Surrogate-model predictions

Compound, Functional, Remark, Work of separation W_sep [J/m^2]
Rh(001) in contact with TaN-terminated ε-Fe2N-structured Ta₂N(112̄1), ML-estimated r2SCAN+rVV10, "this method has passed no lab check, and failed one on pairs that react", 5.67
Pm3̄m YPd₃(100) on F4̄3m AlAs(100), ML-estimated r2SCAN+rVV10, this method failed a lab check: work of separation, 2.96
P4/mmm CuAu(101) on Fm3̄m TaN(100), ML-estimated r2SCAN+rVV10, -, 2.17
Fd3̄m LaRh₂(110) on I4/mmm TiH₂(101), ML-estimated r2SCAN+rVV10, -, 2.79